Estimates from a network trained on simulations for materials that may not exist (not simulated directly).

We ran ML-DD-RSH-CAM on Se on Sb's site in MgAl2Sb2Se4 (P-3m1) (remark: further charges may be stable) and found that its (0/+) donor level above the valence band is 0.6 eV.
When interstitial Sr in Ba5SrO6 (C2/m) is calculated with ML-r2SCAN with HSE06 band edges (remark: further charges may be stable), the (0/+) donor level above the valence band is 3.5 eV.
When the point defect H_i in ordered CdTe0.5Se0.5 (P-4m2) is calculated with ML-HSE06 (remark: further charges may be stable), the (0/+) donor level above the valence band is 1.3 eV.
We ran ML-HSE06 on the point defect N_Te in NaCl-type magnesium telluride (remark: further charges may be stable) and found that its (0/+) donor level above the valence band is 0.2 eV.
When F on O's site in TiO2 (C2/m) is calculated with ML-r2SCAN with HSE06 band edges (remark: further charges may be stable), the (0/+) donor level above the valence band is 3.9 eV.
When Ag on S's site in BaAg2ZrS4 (I222) is calculated with ML-HSE06 (remark: further charges may be stable), the (0/+) donor level above the valence band is 0.9 eV.
When the point defect Y_Cd in Cd3PbS4 (P-43m) is calculated with ML-r2SCAN with HSE06 band edges (remark: further charges may be stable), the (0/+) donor level above the valence band is 1.7 eV.
We ran ML-HSE06 on the point defect S_Al in CuAlS2 (copper aluminum disulfide) (I-42d) (remark: further charges may be stable) and found that its (0/+) donor level above the valence band is 0.3 eV.
When the point defect In_Cd in Ag2CdGeTe3Se (Cm) is calculated with ML-HSE06 (remark: further charges may be stable), the (0/+) donor level above the valence band is 0.6 eV.
When the point defect Cl_O in TeO2 (tellurium dioxide) (Fdd2) is calculated with ML-HSE06 (remark: further charges may be stable), the (0/+) donor level above the valence band is 2.9 eV.
We ran ML-HSE06 on the point defect F_O in C9H7NO4Zn (C2/c) (remark: further charges may be stable) and found that its (0/+) donor level above the valence band is 3.1 eV.
When P vacancy in Li4SrP2 (R-3m) is calculated with ML-r2SCAN with HSE06 band edges (remark: further charges may be stable), the (0/+) donor level above the valence band is 1.7 eV.
When the point defect H_i in PtAs2 (platinum diarsenide) (Pa-3) is calculated with ML-HSE06 (remark: further charges may be stable), the (0/+) donor level above the valence band is 0.6 eV.
We ran ML-r2SCAN with HSE06 band edges on the point defect Ni_Sc in Sc2Si2O7 (scandium disilicate) (Fd-3m) (remark: further charges may be stable) and found that its (0/+) donor level above the valence band is 0.7 eV.
We ran ML-HSE06 on the point defect V_Cr in NiCoCrO4 (P41) (remark: further charges may be stable) and found that its (0/+) donor level above the valence band is 0.7 eV.
When the point defect V_S in BiScS3 (Pnma) is calculated with ML-r2SCAN+rVV10 with HSE06 band edges (remark: further charges may be stable), the (0/+) donor level above the valence band is 1.5 eV.